Formula  Symmetry  Method  Remark  Result
C10H13NaO9  P-1  ML-r²SCAN+rVV10  -  E_f -0.72 eV per atom
MgSe  Pmmn  ML-r²SCAN+rVV10  without LO-TO splitting  ω_max(Γ) 334 cm-1